Estimates for ideal, clean interfaces

| Crystal | Theory | Remark | Ideal work of separation [J/m²] |
|---|---|---|---|
| Pm-3m ScRh3(110) on Fd-3m YRh2(110) | estimated r²SCAN+rVV10 | - | 4.6 |
| Pnma ZrPtGe(001) on F-43m AlP(111)B | estimated r²SCAN+rVV10 | this method failed a lab check: work of separation | 2.48 |
| Fm-3m Au(110) on I-42m V3S(110) | estimated r²SCAN+rVV10 | - | 2.57 |
| Ir2Si(010)/neodymium aluminate (11-20) interface | estimated r²SCAN+rVV10 | this method failed a lab check: work of separation | 1.62 |
| P4/mmm TaRu(110) on P4/nbm BaAl2Te4(100) | estimated r²SCAN+rVV10 | this method failed a lab check: work of separation | 1.85 |
| lanthanum monotelluride (100)/calcium oxide (100) interface | estimated r²SCAN+rVV10 | this method failed a lab check: work of separation | 0.49 |
| tantalum nitride (10-11) [P-6m2]/SrHg(110) interface | estimated r²SCAN+rVV10 | - | 2.17 |
| Pm-3n Cr3Si(110) on F-43m InSb(100) | estimated r²SCAN+rVV10 | this method failed a lab check: work of separation | 3.16 |
| osmium(0001) on Sr-ended strontium hafnate (101) | estimated r²SCAN+rVV10 | this method failed a lab check: a work of adhesion's change between two substrates | 0.87 |
| dimolybdenum boride (001)/ZrPtGe(101) interface | estimated r²SCAN+rVV10 | - | 4.15 |
| lanthanum oxytelluride (103)/potassium lanthanum sulfide (10-14) interface | estimated r²SCAN+rVV10 | - | 0.95 |
| δ-NbN(100)/PtSn2(111) interface | estimated r²SCAN+rVV10 | - | 1.22 |
| copper diselenide (010)/tetrairon nitride (100) interface | estimated r²SCAN+rVV10 | - | 3.38 |
| dihafnium silicide (101)/Cu3Sn(001) interface | estimated r²SCAN+rVV10 | - | 2.92 |
| iron(110)/niobium monoboride (111) interface | estimated r²SCAN+rVV10 | - | 4.72 |
| Ca(001) on ZnGa2O4(001) (spinel structure) | estimated r²SCAN+rVV10 | this method failed a lab check: a work of adhesion's change between two substrates | 1.8 |
| Fd-3m TiW(100) [bcc (100)] on P42/mnm RuO2(101) | estimated r²SCAN+rVV10 | - | 5.12 |
| Pm-3m ScAl3(111) on Pm-3m PrB6(111) | estimated r²SCAN+rVV10 | - | 2.8 |
| palladium diarsenide (111)/zirconium diboride (0001) interface | estimated r²SCAN+rVV10 | - | 3.87 |
| ruthenium dioxide (100)/pentavanadium trisilicide (100) interface | estimated r²SCAN+rVV10 | - | 5.2 |
| titanium nitride (001) on Li-ended lithium aluminate (101) | estimated r²SCAN+rVV10 | this method failed a lab check: a work of adhesion's change between two substrates | 0.72 |
| Ag2BaS2(0001)/lead chloride (001) interface | estimated r²SCAN+rVV10 | - | 0.51 |
| P63/mmc PtSb(10-10) on I4/mcm Fe2B(101) | estimated r²SCAN+rVV10 | - | 2.08 |
| CoGa(110)/gold(100) interface | estimated r²SCAN+rVV10 | - | 2.72 |